Q: What does ML-hybrid DFT (HSE06) give for glassy Ga–As–Te–Se (9 at.% Ga, 29 at.% As, 44 at.% Te and 18 at.% Se) (remark: a learned potential made the glass)?
A: The estimated gap without tail states is 1.5 eV.

Task: estimate the ML-DFT (r2SCAN) result for Bi4InCr4Sc3S18O6 in P4_2nm (absolute temperature 300 K).
Answer: isotopically pure lattice thermal conductivity 1.9 W/(m K)

Q: What does ML-PBEsol + spin-orbit coupling give for Ti7GaMo7P8 in P4mm?
A: The phonon-limited resistivity at 300 K is 52 μΩ cm.

Q: What does ML-DFT (r2SCAN) give for the (112) surface of GaZr2NbO8 in I-42m (from the bulk band edges)?
A: The ionization energy is 7.6 eV.

Q: What does ML-r2SCAN+rVV10 give for orthorhombic Ti6Ge5(011) covered by bcc Cs(100) (remark: this method failed a lab check)?
A: The work of separation is 0.9 J/m².

Q: What does ML-hybrid DFT (HSE06) give for a (110) slab of Y2Ba2O5 in Pbam (from the bulk band edges)?
A: The ionization energy is 4.5 eV.

Task: estimate the ML-DFT (r2SCAN) result for the crystalline MoFe/amorphous HfO2 interface (remark: a learned potential made the glass; this method failed a lab check).
Answer: effective work function 4.1 eV

Q: What does ML-DFT (r2SCAN) give for Mg3Ge9B36C in R3m?
A: The static dielectric constant is 19.

Q: What does ML-r2SCAN+rVV10 give for RhNiBa2 in R3m?
A: The bulk modulus is 21 GPa.

Task: estimate the ML-r2SCAN+rVV10 result for orthorhombic CsPbBr3(010) covered by cubic InP(100), lattice match 2 (remark: this method failed a lab check).
Answer: work of separation 0.7 J/m²

Task: estimate the ML-r2SCAN with HSE06 band edges result for the 6H-SiC(0001)–Ca interface (remark: this method failed a lab check).
Answer: electron barrier 1.0 eV

Q: What does ML-r2SCAN+rVV10 give for the YS2Se homobilayer (remark: this method failed a lab check)?
A: The work of separation is 0.36 J/m².